# A fitted model's guesses for possibly hypothetical materials (not first-principles results)

Crystal  Space group  System  Theory  Remark  Ionization potential [eV]
Ag$_2$HgSiSeS$_3$ (010)  Cm  from the bulk band edges  ML-r2SCAN meta-GGA  -  5.95
boron oxyfluoride (001)  P4/nmm  from the bulk band edges  ML-HSE06 hybrid DFT  -  10.23
HfMnO$_4$ (110)  I4$_1$/amd  from the bulk band edges  ML-r2SCAN meta-GGA  -  7.38
Cs$_2$CoCrS$_4$ (012)  Fddd  from the bulk band edges  ML-HSE06 hybrid DFT  -  4.89
Ca$_2$PtZrO$_6$ (100)  C2/m  from the bulk band edges  ML-r2SCAN meta-GGA  -  4.13
NaYSe$_2$ (10$\bar{1}$4)  R$\bar{3}$m  from the bulk band edges  ML-HSE06 hybrid DFT  -  5.52
Cs$_2$HfS$_6$ (331)  Fm$\bar{3}$m  from the bulk band edges  ML-HSE06 hybrid DFT  -  5.16
Ba$_2$OTe (101)  P4/nmm  from the bulk band edges  ML-r2SCAN+rVV10  -  4.49
Ca2PbO4  P-62m  (11-21) surface, from the bulk band edges  ML-HSE06 hybrid DFT  -  6.37
HoInS$_2$ (121)  Pnma  from the bulk band edges  ML-r2SCAN meta-GGA  4f levels left out  5.05
ordered Rb$_{0.5}$Li$_{0.5}$O (20$\bar{3}$)  C2/m  from the bulk band edges  ML-r2SCAN meta-GGA  -  2.95
strontium disulfate (010)  Ccc2  from the bulk band edges  ML-r2SCAN meta-GGA  -  8.84
ZnAlOAs  Pmc21  (110) surface, from the bulk band edges  ML-r2SCAN meta-GGA  -  5.13
ordered LiTa$_{0.5}$Nb$_{0.5}$N$_2$ (100)  P$\bar{4}$  from the bulk band edges  ML-HSE06 hybrid DFT  -  5.27
Cs$_2$GeF$_4$ (001)  P2$_1$/m  from the bulk band edges  ML-HSE06 hybrid DFT  -  5.74
CuV3O8  P21/c  (001) surface, from the bulk band edges  ML-r2SCAN meta-GGA  -  6.74
ZnAl2SnO6  C2/m  (001) surface, from the bulk band edges  ML-r2SCAN meta-GGA  -  7.05
Fr$_3$TaGeH$_6$Rh$_2$ (10$\bar{2}$)  P1  from the bulk band edges  ML-r2SCAN meta-GGA  -  3.24
ordered Cs$_{0.75}$Rb$_{0.25}$Au (0001)  P$\bar{3}$m1  from the bulk band edges  ML-r2SCAN meta-GGA  -  2.69
ScVO2(TeO3)2  P21/c  (012) surface, from the bulk band edges  ML-r2SCAN meta-GGA  -  7.11
barium titanium sulfide (110)  Pm$\bar{3}$m  from the bulk band edges  ML-HSE06 hybrid DFT  -  6.18
ZnBe$_4$Se$_5$ (110)  Cmc2$_1$  from the bulk band edges  ML-r2SCAN+rVV10  -  6.02
strontium chlorovanadate (0001)  P6$_3$/m  from the bulk band edges  ML-HSE06 hybrid DFT  -  7.23
Li$_6$Yb$_2$VBN$_6$ (010)  P1  from the bulk band edges  ML-HSE06 hybrid DFT  -  2.91
AgNiF$_3$ (0001)  R$\bar{3}$  from the bulk band edges  ML-HSE06 hybrid DFT  -  6.90
zinc difluoride (210)  P4$_2$/mnm  from the bulk band edges  ML-HSE06 hybrid DFT  -  10.02
Zn$_3$SeS$_2$ (001)  Fdd2  from the bulk band edges  ML-r2SCAN+rVV10  -  6.06
chromium sesquisulfide (10$\bar{1}$)  P2$_1$/m  from the bulk band edges  ML-r2SCAN meta-GGA  -  5.77
Cs4H2ClF  Imma  (001) surface, from the bulk band edges  ML-r2SCAN+rVV10  -  3.56
CaCoP$_2$O$_7$ (001)  P$\bar{1}$  from the bulk band edges  ML-r2SCAN meta-GGA  -  7.23
NaAcCoCuH$_9$ (010)  P$\bar{1}$  from the bulk band edges  ML-r2SCAN meta-GGA  -  4.50
Na3Tl3Mo4Cl18  Pc  (010) surface, from the bulk band edges  ML-HSE06 hybrid DFT  -  6.56